RhW47In16 [Cm] was studied in ML-r²SCAN, where its shear modulus equals 97 GPa.